Estimates only: a machine-learned model predicted what each named method would give, and no value below is a calculation or measurement. Some random noise has been added.

The predicted binding energy (positive if they attract) (between neutral defects) for the (H_Si + Pt_Ge) complex in zinc-blende Si0.5Ge0.5 (modeled as an ordered alloy), using estimated HSE06, is 1.8 eV.
Here the complex binding energy for neutral pair from neutral constituents (energy released on pairing) for a Na$_{Si}$-S$_{i}$ pair in zinc-blende Si$_{0.5}$Ge$_{0.5}$ (ordered arrangement of the alloy atoms) is given by estimated HSE06 as 2.26 eV.
Estimated interstitial trapping energy for diamond-cubic Ge (Fd-3m) containing the N_i defect attached to a vacancy whose nearest neighbours include two As (remark: all defects neutral) (estimated HSE06): 2.1 eV.
The estimated HSE06 result for the interstitial trapping energy of a complex of one vacancy and two N on adjoining lattice sites in silicon-I with interstitial molybdenum attached (remark: all defects neutral) is about 1.8 eV.
Property: total neutral-cluster binding energy; system: a dopant-vacancy complex of composition NBi3V in diamond cubic Si (Fd-3m); estimated HSE06 value: about 7.6 eV.
According to estimated HSE06, the complex binding energy (energy cost of separating the pair) for neutral defects for Pt on Si's site next to interstitial Nb in zinc-blende SiGe (F-43m, an ordered alloy) equals 1.88 eV.
The entry for the Ga2V complex in diamond cubic Si (Fd-3m) with an extra copper atom between lattice sites attached (remark: all defects neutral) records the estimated HSE06 interstitial trapping energy as 3.0 eV.
For the binding energy of the complex (neutral defects, positive = bound) of Cd on Si's site next to interstitial Hf in diamond cubic Si (Fd-3m), estimated HSE06 yields 2.2 eV.
The short answer is that the estimated HSE06 pairing energy (positive if bound) for neutral pair from neutral constituents for the (Fe(i)–Co(Ge)) defect complex in germanium is 1.8 eV.
As for a pair made of a substitutional boron impurity and a substitutional sulfur impurity in silicon-I, the E$_{bind}$ (energy released on pairing) for neutral defects with estimated HSE06 comes out at about 1.74 eV.
For the interstitial detachment energy (cost of moving the added interstitial far from the cluster, all species neutral) of a single AlV defect in diamond-cubic Ge (Fd-3m) after capturing interstitial fluorine, estimated HSE06 yields 1.81 eV.
